Surrogate-model predictions (not first-principles results).

With ML-r2SCAN, we obtain for the Vac$_\text{Ru}^{0}$ defect in ZrRuP [No. 189] (in the ruthenium-rich limit) an unrelaxed defect formation energy of 1.5 eV.